These calculated values have been blurred a little, so none is exact

[approximate HSE06] MgO in Fm-3m, V_O defect and Al at a site normally held by Mg side by side: association energy for Al_Mg(+1) + v_O(+1) → Al_Mg–v_O(+2) = -0.64 eV
[approximate HSE06] alpha-GaN, nearest-neighbour configuration of substitutional Cd on the Ga site and a single In atom replacing Ga: complex binding energy, Cd_Ga(-1) + In_Ga(0) → Cd_Ga–In_Ga(-1) = -0.06 eV
[approximate HSE06] fluorite CaF2, La_Ca-V_F pair: binding energy in the neutral charge state = 0.73 eV
[approximate HSE06] Ge-I, B at a Ge site next to N replacing a Ge atom: pair binding energy at total charge -3 = -0.47 eV